Values estimated by a neural network for real and hypothetical materials:

crystal, space group, theory, estimated electronic band gap [eV]
Sc4GaS5, "R-3m, no. 166", ML-r²SCAN, 0.00